Estimates, from a fitted model

For each compound: ML-estimated lattice constant c [Å]; ML-estimated melting temperature T_m [kelvins]; ML-estimated Young's modulus E [gigapascals]; ML-estimated thermal conductivity [W/(m K)]
KFeW2O8 [P-3m1] | 7.37 1300 55 2.74
SmCl3C3O6 [R3m] | 10.58 680 30.9 1.55
LiLaO$_{2}$ [No. 166] | 12.13 1900 124 2.87
Zn4CuPt2 [P42/mnm] | 5.65 1200 140 43.1
Ba$_{2}$ZnBrO$_{2}$ [No. 166] | 33.04 1400 54 1.42
OGeAs [P4/nmm] | 8.29 960 53 5.4
La$_{2}$SrCu$_{1.7}$Ni$_{0.3}$O$_{6.03}$ [No. 139] | 15.47 1800 169 2.77
LaCdNi [No. 189] | 3.450 1100 67 13.7
Mg$_{1.46}$Nd$_{2}$Pd$_{1.54}$ [No. 127] | 4.297 1100 56 10.1
La$_{5}$Sn$_{3}$H [No. 193] | 7.43 1700 78 1.11
Y$_{2}$MnB$_{2}$Rh$_{5}$ [No. 127] | 3.769 1800 206 15.2
CaAgSCl [No. 129] | 10.82 1200 56 1.15
Zr$_{4}$Sn$_{3}$C$_{6}$ [No. 194] | 16.00 1900 180 20.5
GdGa$_{2}$Pt$_{5}$ [No. 139] | 11.95 1700 162 17.1
Nb$_{2}$Ge$_{0.8}$S$_{0.2}$C [No. 194] | 14.96 2300 277 20.6
Tm$_{2}$TlGe$_{2}$ [No. 127] | 4.007 1500 82 11.4